crystal & symmetry & case & functional & remark & result \\
\hline
Zn3Cr6Co4Bi3O33 & P21/c & at 300 K & ML-r2SCAN+U & - & lattice thermal conductivity κ$_l$ in the absence of isotopic disorder 2.15 W m-1 K-1 \\
amorphous Sb28Ge15Si20Te37 & - & - & ML-r2SCAN with HSE06's shift & a learned potential made the glass; this method failed a lab check & estimated Tauc optical gap 0.53 eV \\
CsPbBi7Si6O24 & P3 & - & ML-r2SCAN & - & bulk modulus K 54 GPa \\
tetragonal Hf$_2$TaBi(113) surface & P4/mmm & - & ML-r2SCAN & - & meta-GGA (r2SCAN) adsorption energy for *H -1.13 eV \\
Ta(110) on YVO4(100) (zircon structure) & - & - & ML-r2SCAN+rVV10 with HSE06 band edges & - & n-SBH 0.35 eV \\
Pt(100)/AgScSe$_2$(10$\bar{1}$2) & - & - & ML-r2SCAN+rVV10 & this method failed a lab check & W$_{sep}$ 2.28 J/m2 \\
Sn2VO6 & Pbcn & - & ML-r2SCAN+U & - & effective hole mass 8.4 m_e \\
cubic Zr$_3$TiB & Pm$\bar{3}$m & - & ML-r2SCAN & - & unscreened plasma frequency 2.94 eV \\
single-layer BiOBr/CuZn(110) interface & - & - & ML-r2SCAN+rVV10 & - & unrelaxed work of separation W$_{sep}$ 0.31 J/m2 \\
monoclinic Cd$_2$P$_2$O$_7$(100) surface & C2/m & - & ML-r2SCAN & - & ionisation energy 7.27 eV \\
ReB$_2$/c-BN(001) contact & - & - & ML-r2SCAN with HSE06 band edges & this method failed a lab check & n-SBH 2.91 eV \\
orthorhombic Cs$_2$Cr$_3$Te$_4$ & Fmm2 & - & ML-r2SCAN+rVV10 & without LO-TO splitting & highest optical phonon frequency at Γ 255 cm-1 \\
orthorhombic KNbAl$_2$O$_6$ & Pmn2$_1$ & - & ML-r2SCAN & - & average electron effective mass 2.67 m_e \\
PdPtCu3 & C2/m & (001) surface & ML-r2SCAN & - & γ$_{surf}$ 1.66 J/m2 \\
triclinic Mg$_8$Cd$_{15}$MoSe$_{16}$S$_8$ & P1 & - & ML-r2SCAN+rVV10 & - & formation energy -0.93 eV per atom \\
Ar(100)/SrZn$_2$P$_2$(10$\bar{1}$1) & - & - & ML-r2SCAN+rVV10 & this method failed a lab check & W$_{sep}$ 0.13 J/m2 \\